formula & symmetry & method & bulk modulus [GPa] \\
\hline
monoclinic Eu$_2$GeO$_8$Os & C2, no. 5 & ML-r2SCAN & 128 \\
monoclinic C$_2$GeTi$_2$Zr$_3$ & Pm, no. 6 & ML-r2SCAN & 149 \\
Sr3Ni4Au3Se6O30 & C2/c & ML-r2SCAN+U & 67 \\
tetragonal BCaPd$_2$Si & I4mm, no. 107 & ML-r2SCAN & 121 \\
cubic As$_4$Ca$_3$SrTi & P$\bar{4}$3n, no. 218 & ML-r2SCAN & 50 \\
orthorhombic AuNb$_5$ & Cmmm, no. 65 & ML-r2SCAN & 186 \\
orthorhombic In$_8$La$_4$Mg$_{14}$Ru & Cmmm, no. 65 & ML-r2SCAN & 50 \\
triclinic Cr$_3$Mn$_5$O$_{26}$P$_2$Te$_3$ & P1, no. 1 & ML-r2SCAN+U & 141 \\
hexagonal ordered CoTe$_{1.5}$S$_{0.5}$ & P6$_3$/mmc, no. 194 & ML-r2SCAN+rVV10 & 60 \\
tetragonal Ag$_5$Au$_3$Ca$_6$ & P4/nmm, no. 129 & ML-r2SCAN & 49 \\
monoclinic Ce$_2$S$_8$Si$_2$Sn & Cc, no. 9 & ML-r2SCAN & 34 \\
monoclinic Ge$_2$In$_2$S$_5$ & C2/c, no. 15 & ML-r2SCAN+rVV10 & 29 \\
Ti3Al3C5 & P63/mmc & ML-r2SCAN & 215 \\
hexagonal Al$_2$BaZn$_3$ & P6/mmm, no. 191 & ML-r2SCAN+rVV10 & 58 \\
orthorhombic AlMoO & Fdd2, no. 43 & ML-PBEsol & 189 \\
Na5CuO2(CO3) & Pmm2 & ML-r2SCAN & 48 \\
tetragonal PtY$_4$Zn$_3$ & P4/mmm, no. 123 & ML-r2SCAN & 76 \\
La5Nb4V16Ru7 & C2/m & ML-r2SCAN & 122 \\
CaAuY & Pnma & ML-r2SCAN & 53 \\
cubic CoPdTa$_6$ & Pm$\bar{3}$, no. 200 & ML-r2SCAN & 217 \\
monoclinic La$_6$O$_{13}$Zn$_4$ & Cm, no. 8 & ML-r2SCAN+U & 119 \\
tetragonal Au$_5$GaMg$_4$ & P4/mmm, no. 123 & ML-r2SCAN & 95 \\
CsNa2CaAlF8 & P21/c & ML-r2SCAN+rVV10 & 52 \\
tetragonal Co$_4$GeMn$_4$Si$_3$ & P$\bar{4}$m2, no. 115 & ML-r2SCAN & 168 \\